Predictions of a model fitted to DFT for materials that may not exist (not calculations):

Crystal, Space group, Case, Functional, Remark, Result
Ca5Mg4, C2/m, (010) surface, ML-DFT (r2SCAN), -, surface energy σ 0.6 J/m^2
tetragonal americium arsenate, "I4_1/a, #88", -, ML-hybrid DFT (HSE06), without LO-TO splitting, highest Γ-point phonon frequency 829 cm⁻¹
rhombohedral Gd6WO12, "R-3, #148", -, ML-DFT (r2SCAN), -, formation enthalpy -3.5 eV per atom
Mg2CdSe3, Cc, (010) surface, an ML model of the study of adsorption in HSE06+D4 (starting from r²SCAN+rVV10's structures), -, energy of adsorption of CO from the D4-corrected HSE06 hybrid functional -0.5 eV
monoclinic MgFeSbO5, "C2/c, #15", -, ML-r²SCAN+U and HSE06, -, static relative permittivity 11
hexagonal Li2Bi6P2Se13, "P6_3mc, #186", -, ML-hybrid DFT (HSE06), -, predicted band gap E_g 1.4 eV
TaTe4I bilayer, -, -, ML-r²SCAN+rVV10, this method failed a lab check, work of adhesion 0.29 J/m^2
ZnGeAsP, I212121, temperature: 300, ML-r²SCAN+rVV10, -, "average LTC at 300 K excluding isotope scattering, from r2SCAN Boltzmann transport calculations 26 W/mK"
monoclinic Tl2HfF6, "C2/m, #12", F monovacancy (V_F), ML-DD-RSH-CAM, further charges may be stable, acceptor ionization energy (0/-1) 5.9 eV
SrSeO4, Pnma, -, ML-DFT (r2SCAN), -, effective mass of a hole (m*_h) 5 m0
monoclinic PdPtS2, "P2_1/c, #14", "neutral S monovacancy (V_S), sulfur-rich environment", ML-DFT (r2SCAN), -, formation energy E_f 3.0 eV
tetragonal SrCuTeF, "P4/nmm, #129", (102)-oriented surface, ML-DFT (r2SCAN), -, ionisation energy 3.5 eV
Tl(0001)/monolayer WS2, -, -, ML-r²SCAN+rVV10, -, W_ad (unrelaxed) 0.4 J/m^2
rhombohedral GaSiPo, "R-3m, #166", -, ML-r²SCAN and r²SCAN+rVV10, -, optical dielectric constant 11
Sr2TiO4(001) [I4/mmm]/AlInP2(112) [P-4m2] [zincblende (110)] interface, -, -, ML-r²SCAN+rVV10 with HSE06 band edges, -, E_v(Sr2TiO4) - E_v(AlInP2) -2.1 eV
Ca2Cu3Si, Cm, (010) surface, ML-DFT (r2SCAN), -, workfunction 3.3 eV
AuSnSe, P213, "Sn and Se on each other's sites, charge: 0", ML-r²SCAN+rVV10, -, swap energy ΔE_swap for two nearby atoms 1.3 eV
amorphous SiO2/HfO2 with an oxide layer of 75% Cs and 25% Nb, -, -, ML-DFT (r2SCAN), a learned potential made the glass; this method failed a lab check; the HfO2 is largely crystalline, V_th shift -1.73 V
tetragonal Tl2AsBi, "P4/mmm, #123", (110)-oriented surface, ML-RPBE, -, DFT (RPBE) adsorption energy for H* 0.2 eV
cubic Fe2Ir2O7, "Fd-3m, #227", -, ML-r²SCAN+rVV10, -, shear modulus G 96 GPa
monoclinic DyPt3Ga2, "C2/m, #12", (111)-oriented surface, ML-DFT (r2SCAN), -, surface energy σ 1.4 J/m^2
ZnAs2, C2/c, "O on As's site, in the growth that favours it most", ML-r²SCAN with HSE06 band edges, further charges may be stable, defect formation enthalpy with the Fermi energy at midgap 2.1 eV
"GaAs/AlGaAs (Al content 68.75%), pseudomorphic on GaAs0.625P0.375(001)", -, -, ML-HSE06 + spin-orbit coupling, this method failed a lab check, E_v(GaAs) - E_v(Al0.6875Ga0.3125As) 0.4 eV
monoclinic K3TlHg2Pd2F18, "P2/m, #10", -, ML-DFT (r2SCAN), -, effective mass of a hole (m*_h) 9 m0